Machine-learning estimates

Compound & Symmetry & System & Method & Work function [eV] \\
\hline
HgHf$_{4}$N$_{3}$ & P6$_{3}$/mmc & (0001) surface & ML-GGA-PBEsol & 4.27 \\
Zr$_{5}$CN$_{4}$ & I4/m & (100) surface & ML-r2SCAN meta-GGA & 2.31 \\